ML estimates for real and hypothetical materials

| Compound | Functional | Remark | Formation energy per atom (ΔEf) [eV per atom] |
|---|---|---|---|
| Sn–Ta–La–O–N glass (23.6 at.% Sn, 6.1 at.% Ta, 6.1 at.% La, 50.2 at.% O and 14.1 at.% N) | ML-DFT (r2SCAN) | a learned potential made the glass | -1.95 |
| amorphous Si14Ga3Se83 | ML-r2SCAN+D3 | a learned potential made the glass | -0.15 |
| GeSbTeSe glass (atomic ratio Ge:Sb:Te:Se = 35:23:32:10) | ML-r2SCAN+D3 | a learned potential made the glass | 0.03 |
| GaSiSe glass (atomic ratio Ga:Si:Se = 7:58:35) | ML-r2SCAN+D3 | a learned potential made the glass | -0.27 |
| Mg–Si–Ta–Al–O glass (13.4 at.% Mg, 10.4 at.% Si, 8.2 at.% Ta, 5.2 at.% Al and 62.7 at.% O) | ML-DFT (r2SCAN) | a learned potential made the glass | -2.97 |
| GeSiAsSeS glass (atomic ratio Ge:Si:As:Se:S = 11:5:10:28:46) | ML-r2SCAN+D3 | a learned potential made the glass | -0.16 |
| Al–Y–Si–Ti–O glass (21.6 at.% Al, 10 at.% Y, 4.6 at.% Si, 2.3 at.% Ti and 61.4 at.% O) | ML-DFT (r2SCAN) | a learned potential made the glass | -3.30 |
| Ta–Si–Ti–Y–O glass (15.3 at.% Ta, 9.4 at.% Si, 4.1 at.% Ti, 2.5 at.% Y and 68.8 at.% O) | ML-DFT (r2SCAN) | a learned potential made the glass | -2.99 |
| SiAsSbTeSe glass (atomic ratio Si:As:Sb:Te:Se = 25:24:19:24:8) | ML-r2SCAN+D3 | a learned potential made the glass | 0.03 |
| amorphous Si64Y16La13V7 oxide | ML-DFT (r2SCAN) | a learned potential made the glass | -3.14 |
| glassy Sb11Si22Te67 | ML-r2SCAN+D3 | a learned potential made the glass | 0.02 |
| Si–La–O glass (19.8 at.% Si, 16.2 at.% La and 64 at.% O) | ML-DFT (r2SCAN) | a learned potential made the glass | -3.32 |
| Si–Sc–Ti–Al–O glass (21.9 at.% Si, 5.9 at.% Sc, 4.2 at.% Ti, 2.8 at.% Al and 65.2 at.% O) | ML-DFT (r2SCAN) | a learned potential made the glass | -3.07 |
| amorphous Al48Sb40Ta12 oxynitride with 10% N | ML-DFT (r2SCAN) | a learned potential made the glass | -2.37 |
| Ti–Si–Al–O glass (15.1 at.% Ti, 13.1 at.% Si, 6.2 at.% Al and 65.6 at.% O) | ML-DFT (r2SCAN) | a learned potential made the glass | -2.98 |
| GeSiAsS glass (atomic ratio Ge:Si:As:S = 23:12:47:18) | ML-r2SCAN+D3 | a learned potential made the glass | -0.07 |
| Si–Mg–O glass (29.1 at.% Si, 6.4 at.% Mg and 64.5 at.% O) | ML-DFT (r2SCAN) | a learned potential made the glass | -2.90 |
| Al–Si–Sc–O glass (16.9 at.% Al, 15.8 at.% Si, 4.1 at.% Sc and 63.2 at.% O) | ML-DFT (r2SCAN) | a learned potential made the glass | -3.08 |
| GeTeSe glass (atomic ratio Ge:Te:Se = 41:20:39) | ML-r2SCAN+D3 | a learned potential made the glass | -0.08 |
| AsS3 glass | ML-r2SCAN+D3 | a learned potential made the glass | 0.00 |
| Al–La–Si–O glass (18.3 at.% Al, 10.3 at.% La, 9.5 at.% Si and 61.9 at.% O) | ML-DFT (r2SCAN) | a learned potential made the glass | -3.27 |
| Si–Ti–O–N glass (30.6 at.% Si, 6.3 at.% Ti, 42.3 at.% O and 20.9 at.% N) | ML-DFT (r2SCAN) | a learned potential made the glass | -2.23 |
| amorphous Si75Mg25 oxynitride with 20% N | ML-DFT (r2SCAN) | a learned potential made the glass | -2.49 |
| amorphous As84Al16 oxynitride with 30% N | ML-DFT (r2SCAN) | a learned potential made the glass | -1.53 |